Estimates, from a fitted model

For each compound: ML-estimated static dielectric constant; ML-estimated thermal conductivity λ [W/(m K)]
Sr4Tl2Zn2Ge4O17 = 11.2, 1.5
Ba3MoO6 = 29.9, 1.3
Ba4SrV4O15 = 11.3, 1.7
Cl2Xe = 4.62, 1.5
Sr3V2Fe2O11 = 16.8, 3.0
O9Sr3WY2 = 21.4, 2.3
Ta0.04Nb0.96O2 = 29.4, 2.7
BaZrSi3S9 = 10.7, 0.9
SmS4WBr [Pc] = 14.6, 1.1
Ba2Ca3MnGe3O8 = 12.5, 1.6
Cs2PtF4 = 5.5, 0.9
Be0.69Mg0.31O = 8.5, 31
La2Co2Ag3PO10 = 15.1, 1.4
BaLi2Ta2O7 = 41.0, 2.0
Al0.96B0.04N = 9.4, 31
SrAsO3 = 10.4, 2.0
CaZn3Ge4O12 = 15.5, 3.2
palladium monochloride (PdCl) = 8.2, 5.7
AuN4 = 5.4, 4.4
Li3O = 9.6, 53
AlVO4 = 8.3, 4.4
HLiB8O13 = 5.3, 3.5
Sr5Ta0.67Nb3.33O15 = 42.3, 1.4
PbTi0.25Sn0.75O3 = 193, 1.8